Machine-learning estimates for possibly hypothetical materials (not calculations).

Crystal & Functional & Remark & Electron barrier [eV] \\
\hline
Fm-3m Pt(100) on I-42d ZnSnAs2(110) & ML-r2SCAN+rVV10 with HSE06 band edges & this method failed a lab check & 0.1 \\
I4/mmm In(110) on Cc Cu2SiSe3(010) & ML-r2SCAN+rVV10 with HSE06 band edges & this method failed a lab check & 0.7 \\
rhombohedral Y$_2$C (0001)/tetragonal LaTaO$_4$ (100) interface & ML-r2SCAN+rVV10 with HSE06 band edges & this method failed a lab check & 0.8 \\
hexagonal Zr (10$\bar{1}$0)/cubic Hg$_3$S$_2$Cl$_2$ (100) interface & ML-r2SCAN+rVV10 with HSE06 band edges & this method failed a lab check & 0.5 \\
P-62m TaN(10-10) on Pnna GeAsSe(001) & ML-r2SCAN+rVV10 with HSE06 band edges & this method failed a lab check & 1.1 \\
tetragonal Ba$_2$Nb$_5$O$_9$ (001)/orthorhombic YAlO$_3$ (100) interface & ML-r2SCAN+rVV10 with HSE06 band edges & this method failed a lab check & 2.9 \\
orthorhombic IrSi (010)/hexagonal MoTe$_2$ (0001) interface & ML-r2SCAN+rVV10 with HSE06 band edges & this method failed a lab check & 0.4 \\
Pm-3m TiTc(110) on I4122 CdAs2(110) & ML-r2SCAN+rVV10 with HSE06 band edges & this method failed a lab check & 0.1 \\
tetragonal Mn$_3$Ga (112)/cubic InP (110) interface & ML-r2SCAN+rVV10 with HSE06 band edges & this method failed a lab check & 0.2 \\
fcc Al (111)/cubic SrTiO$_3$ (100) interface & ML-r2SCAN+rVV10 with HSE06 band edges & this method failed a lab check & 0.2 \\
Cmcm ScSi(111) on Pm-3m SrTiO3(110) & ML-r2SCAN+rVV10 with HSE06 band edges & this method failed a lab check & 0.1 \\
FeB-type ZrGe (110)/rhombohedral CdCl$_2$ (0001) interface & ML-r2SCAN+rVV10 with HSE06 band edges & this method failed a lab check & 0.2 \\
cubic DyH$_2$ (110)/orthorhombic YAlO$_3$ (100) interface & ML-r2SCAN+rVV10 with HSE06 band edges & this method failed a lab check; 4f levels left out & 2.1 \\
fcc Au (111)/rhombohedral Ge$_4$As$_2$Te$_7$ (0001) interface & ML-r2SCAN+rVV10 with HSE06 band edges & this method failed a lab check & 0.1 \\
cubic LaTe (100)/cubic TlBr (110) interface & ML-r2SCAN+rVV10 with HSE06 band edges & this method failed a lab check & -0.5 \\
orthorhombic CaAg (010)/hexagonal BeO (10$\bar{1}$0) interface & ML-r2SCAN+rVV10 with HSE06 band edges & this method failed a lab check & 3.8 \\
trigonal PtSe$_2$ (0001)/tetragonal SnO$_2$ (100) interface, lattice match 2 & ML-r2SCAN+rVV10 with HSE06 band edges & this method failed a lab check & -0.3 \\
orthorhombic FeAl$_6$ (111)/orthorhombic Si$_2$CN$_4$ (100) interface & ML-r2SCAN+rVV10 with HSE06 band edges & this method failed a lab check & 3.0 \\
α-Pa (110)/hexagonal MoS$_2$ (0001) interface & ML-r2SCAN+rVV10 with HSE06 band edges & this method failed a lab check & 0.5 \\
C49 ZrSi$_2$ (021)/orthorhombic BaZnF$_4$ (010) interface & ML-r2SCAN+rVV10 with HSE06 band edges & this method failed a lab check & 2.0 \\
fcc Al (110)/monoclinic ZrO$_2$ (11$\bar{1}$) interface & ML-r2SCAN+rVV10 with HSE06 band edges & this method failed a lab check & 0.9 \\
tetragonal TiGa$_3$ (101)/rhombohedral InSe (0001) interface & ML-r2SCAN+rVV10 with HSE06 band edges & this method failed a lab check & 0.2 \\
tetragonal WB (001)/monoclinic As$_2$Te$_3$ (001) interface & ML-r2SCAN+rVV10 with HSE06 band edges & this method failed a lab check & 0.1 \\
monoclinic Ni$_3$Sn$_4$ (100)/perovskite CaSnO$_3$ (001) interface & ML-r2SCAN+rVV10 with HSE06 band edges & this method failed a lab check & 0.8 \\